LaP5Ge3 (space group Cmcm) / ML-DFT-r2SCAN / daylight through a 10 nm film 27.9 %
SrSi2In4 (space group Cmmm) / ML-DFT-r2SCAN / daylight through a 10 nm film 15.5 %